# Neural-network predictions

With ML-DFT-r2SCAN, we obtain for Fe2RhIn in I4/mmm a density of states at the Fermi level of 0.59 per eV per atom.